Estimated by a model fitted to DFT

Q: What does surrogate HSE06 give for the Te_O substitutional defect as a nearest neighbour of a single Si atom replacing Hf in monoclinic HfO2 (P21/c)?
A: The binding energy (positive if they attract) (between neutral defects) is 2.26 eV.